Approximate values from a learned model for materials that may not exist (not calculations)

orthorhombic Zr2Fe3Al4 (space group Fmmm, no. 69) | ML-r²SCAN | transport spin polarisation: 33 %
cubic ScNbCr4 (space group F-43m, no. 216) | ML-r²SCAN | transport spin polarisation: -6 %
MnVNb6 (space group R-3) | ML-r²SCAN+rVV10 | transport spin polarisation: 5 %
hexagonal ZrCr3Ge2 (space group P63/mmc, no. 194) | ML-r²SCAN | transport spin polarisation: -9 %
Fe3Hf4Zn (space group Pmmm) | ML-r²SCAN | transport spin polarisation: 35 %
Nb2Co7 (space group Fmmm) | ML-r²SCAN | transport spin polarisation: 28 %
tetragonal V3MgCo12 (space group P4/mmm, no. 123) | ML-r²SCAN | transport spin polarisation: -40 %
tetragonal Ta5CaRu4 (space group P4/mmm, no. 123) | ML-r²SCAN | transport spin polarisation: 8 %